Estimated by a model fitted to DFT

Compound & System & Functional & Remark & ε(0/1-) − Ev [eV] \\
\hline
monoclinic hafnium oxide & defect pair of a B-on-Hf substitution and a Si-on-Hf substitution (B_{Hf}–Si_{Hf}) & ML-estimated HSE06 & shallow levels aren't counted & 1.14 \\